Estimates, from a fitted model

- Hg0.94Be0.06F: ML-estimated bandgap ~ 3.36 electronvolts

Moreover, SrY2Ta2N6 has an ML-estimated band gap of 1.73 electron volts.